* P41212 Ti5Si4(001) on Pnma Sr3GeO(100): ML-r2SCAN+rVV10 with HSE06 band edges (remark: this method failed a lab check) p-type Schottky barrier height 0.05 eV
* Nb(110) on MgO(100): ML-r2SCAN+rVV10 with HSE06 band edges (remark: this method failed a lab check) p-type Schottky barrier height 4.15 eV